ML estimates for known or invented materials (not first-principles results)

Calculations on the β-(In0.25Ga0.75)2O3/β-(Al0.375Ga0.625)2O3 interface grown on β-Ga2O3(001) with an ML model of a dielectric-dependent hybrid + spin-orbit coupling (remark: this method failed a lab check) yield an electron barrier from the first layer into the second of 0.96 eV.
With ML-HSE06, we obtain for vanadium on the Ti site in TiO2 in P42/mnm (remark: further charges may be stable) a transition level above valence band (0/-1) of 2.05 eV.
With ML-r2SCAN, we obtain for YSc3Si2 in P6/mmm a plasma frequency of 2.60 eV.
Calculations on the (110) surface of Ta3Nb3Ir2 in Pmm2 with ML-r2SCAN yield a work function of 4.03 eV.
With ML-RPBE, we obtain for the (11-1) surface of TlMnCr2O8 in C2/m an adsorption energy of O by RPBE of 3.35 eV.
With ML-r2SCAN, we obtain for Be2SnSiN4 in I-4 a hole mass of 1.09 m_e.
Calculations on Bi3Ir in Fm-3m with ML-r2SCAN yield a mean linear thermal expansion at 300 K of 13.5 ppm/K.
With ML-r2SCAN, we obtain for Ba3Zn2O4F2 in I4/mmm a mean electron effective mass of 0.42 m_e.